Surrogate-model predictions (not first-principles results):

Q: What does ML-DFT (r2SCAN) give for the (113̄) facet of C₂H₃BF₄LiN (space group P2₁/c)?
A: The E_vac − E_VBM is 8.2 eV.

Q: What does ML-DFT (r2SCAN) give for the (111̄) facet of B₃Bi₄C₁₂Na₃O₃₀ (space group P2₁/c)?
A: The E_vac − E_VBM is 6.5 eV.

Task: estimate the ML-r²SCAN+rVV10 result for the (112̄1) facet of rubidium perchlorate (space group P6₂22).
Answer: E_vac − E_VBM 7.4 eV

Q: What does ML-DFT (r2SCAN) give for the (11-23) surface of FrSbF6 (space group R-3)?
A: The E_vac − E_VBM is 9.6 eV.

Task: estimate the ML-DFT (r2SCAN) result for the (0001) facet of AcGeO₆Sb (space group P3̄1c).
Answer: E_vac − E_VBM 4.4 eV

Task: estimate the ML-DFT (r2SCAN) result for the (311̄) facet of O₁₉Sr₇W₄ (space group C2/m).
Answer: E_vac − E_VBM 6.3 eV

Task: estimate the ML-r²SCAN+rVV10 result for the (010) facet of AlIn₂PS₃ (space group Cm).
Answer: E_vac − E_VBM 6.1 eV

Task: estimate the ML-DFT (r2SCAN) result for the (010) surface of Cs5SiBiAs2 (space group Pnma).
Answer: E_vac − E_VBM 1.9 eV

Task: estimate the ML-DFT (r2SCAN) result for the (001) facet of CeLiOTe (space group P4/nmm).
Answer: E_vac − E_VBM 3.0 eV

Task: estimate the ML-DFT (r2SCAN) result for the (100) surface of Na2SeO4 (space group Fddd).
Answer: E_vac − E_VBM 7.1 eV

Task: estimate the ML-r²SCAN+U result for the (010) facet of O₇TaVW (space group P1̄).
Answer: E_vac − E_VBM 5.8 eV

Q: What does ML-r²SCAN+rVV10 give for the (120) facet of As₂BeSi (space group Pna2₁)?
A: The E_vac − E_VBM is 5.3 eV.

Q: What does ML-r²SCAN+rVV10 give for the (102) facet of Be₂CuGaSe₄ (space group I4̄2m)?
A: The E_vac − E_VBM is 5.4 eV.

Task: estimate the ML-DFT (r2SCAN) result for the (010) facet of Cl₅LaLi₂ (space group Cmcm).
Answer: E_vac − E_VBM 8.0 eV

Q: What does ML-DFT (r2SCAN) give for the (102) facet of Ag₂AlAsSe₄ (space group I4̄2m)?
A: The E_vac − E_VBM is 5.5 eV.

Task: estimate the ML-DFT (r2SCAN) result for the (101̄1) facet of BaLiN (space group P6₃/mmc).
Answer: E_vac − E_VBM 1.8 eV

Task: estimate the ML-r²SCAN+rVV10 result for the (100) facet of AgBr₄Nd (space group P2/c) (remark: 4f levels left out).
Answer: E_vac − E_VBM 6.8 eV

Q: What does ML-DFT (r2SCAN) give for the (01-15) surface of YInS2 (space group R-3m)?
A: The E_vac − E_VBM is 4.5 eV.

Task: estimate the ML-DFT (r2SCAN) result for the (101) facet of DyHO (space group P4/nmm) (remark: 4f levels left out).
Answer: E_vac − E_VBM 5.5 eV

Q: What does ML-DFT (r2SCAN) give for the (101) facet of MgS₄ScV (space group Imma)?
A: The E_vac − E_VBM is 4.4 eV.

Q: What does ML-DFT (r2SCAN) give for the (010) surface of Ag3Mg2(PO4)3 (space group C2/c)?
A: The E_vac − E_VBM is 6.6 eV.

Task: estimate the ML-DFT (r2SCAN) result for the (001) facet of BiCs₅Sb₂Si (space group Pnma).
Answer: E_vac − E_VBM 2.0 eV

Q: What does ML-DFT (r2SCAN) give for the (112̄1) facet of CrO₄Pd (space group P3̄)?
A: The E_vac − E_VBM is 6.9 eV.

Task: estimate the ML-r²SCAN+rVV10 result for the (100) surface of TiTe4 (space group P4/nbm).
Answer: E_vac − E_VBM 4.7 eV

Q: What does ML-DFT (r2SCAN) give for the (010) facet of digallium trisulfide (space group Cc)?
A: The E_vac − E_VBM is 6.3 eV.

Q: What does ML-DFT-PBEsol give for the (10-14) surface of La2MgGeO6 (space group R-3)?
A: The E_vac − E_VBM is 6.3 eV.

Task: estimate the ML-r²SCAN+U result for the (101) facet of cobalt ferrite (space group Imma).
Answer: E_vac − E_VBM 4.8 eV

Q: What does ML-DFT (r2SCAN) give for the (011̄8) facet of Ca₂GeSe₄Sn (space group R3̄m)?
A: The E_vac − E_VBM is 4.3 eV.

Q: What does ML-r²SCAN+rVV10 give for the (001) surface of C14H24 (space group C2/m)?
A: The E_vac − E_VBM is 4.7 eV.

Task: estimate the ML-r²SCAN+rVV10 result for the (102̄) facet of Rb₄SeTe (space group P2₁/m).
Answer: E_vac − E_VBM 2.9 eV

Task: estimate the ML-r²SCAN+rVV10 result for the (111) facet of As₄Ga₅P (space group P4̄m2).
Answer: E_vac − E_VBM 5.2 eV

Task: estimate the ML-r²SCAN+rVV10 result for the (100) surface of Se2Cl2 (space group Aea2).
Answer: E_vac − E_VBM 6.5 eV